Rough figures, taken from calculations and perturbed at random.

Here the grain boundary segregation energy per defect for a Σ3(112) grain boundary in W with P for its roomy atom is given by approximate r2SCAN (VASP, on a learned potential's structure, cutoff ev: 450, mesh ang: 32, semicore: True) as -0.97 eV.
For a (11-23) GB in Ru (configuration 2) with interstitial S at site 2, the grain boundary segregation energy per defect expected from approximate LDA (Quantum ESPRESSO, on a learned potential's structure) is about -2.36 eV.
The approximate LDA (VASP, on a learned potential's structure, mesh ang: 32) prediction for the grain boundary segregation energy per defect of a Σ11(113) grain boundary in Rh with substitutional P at the loose site is -0.45 eV.
Note that the approximate r²SCAN grain boundary segregation energy per defect for a (10-15) grain boundary in Ru, second form, with O in hole 2 is -2.4 eV.
The approximate r²SCAN result for the grain boundary segregation energy per defect of a Σ9(221) boundary in iridium with silicon segregated to interstitial site 1 is about -1.0 eV.
Approximate r2SCAN (Ansatz, relaxing) | a (11-22) grain boundary in Ru with interstitial C at site 1 and substitutional C at the loose site | grain boundary segregation energy per defect | about 0.3 eV
If you need the grain boundary segregation energy per defect for the Rh Σ11(113) grain boundary with H at interstitial site 1, approximate LDA (Quantum ESPRESSO, on a learned potential's structure, mesh ang: 32) gives -0.3 eV.
We report the approximate r2SCAN (VASP, on a learned potential's structure, mesh ang: 32) grain boundary segregation energy per defect for a Σ11(113) coincidence-site-lattice boundary in iridium hosting carbon in interstitial cavity 1 (cell size ×2) as -0.74 eV.
Using approximate r²SCAN, we find that the grain boundary segregation energy per defect for a Σ9(221) grain boundary in Ir with Cl for its tight atom is about -1.97 eV.
Applied to the Ru (10-13) grain boundary with substitutional S at the loose site, approximate LDA (Quantum ESPRESSO, on a learned potential's structure, mesh ang: 32) gives the grain boundary segregation energy per defect as -0.60 eV.
The approximate r²SCAN grain boundary segregation energy per defect for a (10-15) GB in ruthenium missing its loosely packed atom is -0.8 eV.
For a Σ9(114) grain boundary in W, second form, with Cl in hole 2 and Cl for its roomy atom, the grain boundary segregation energy per defect expected from approximate r2SCAN (Ansatz, on a learned potential's structure, grain ang: 15, mesh ang: 24, relaxed ang: 10) is -2.9 eV.
Entry for a Σ11(113) grain boundary in Ir with substitutional P at the loose site: approximate r2SCAN (VASP, on a learned potential's structure, coarse mesh) grain boundary segregation energy per defect = -1.64 eV.
The table lists the approximate r²SCAN grain boundary segregation energy per defect for a Σ = 9 (114) CSL boundary in tungsten whose interstitial voids 1 and 3 are occupied by P and C respectively as about -1.89 eV.
The grain boundary segregation energy per defect obtained with approximate r2SCAN (VASP, on a learned potential's structure, coarse mesh) for the C-doped Cu Σ7(123) grain boundary (interstitial site 2) is about -0.82 eV.
